Output of a DFT surrogate for known or invented materials (not simulated directly).

Calculations on Cu2BeSiCl4 (space group Pmmm) with ML-hybrid DFT (HSE06) yield a formation energy per atom of -0.8 eV/atom.